Machine-learning estimates, not calculations

formula  functional  remark  interfacial work of separation [J m⁻²]
hexagonal TaSi2(10-11)/orthorhombic Mo2C(010)  surrogate r²SCAN+rVV10  -  4.16
Os(0001)/Si-ended X1 oxyorthosilicate-structured La2SiO5(010) interface  surrogate r²SCAN+rVV10  this method failed a lab check: a work of adhesion's change between two substrates  1.14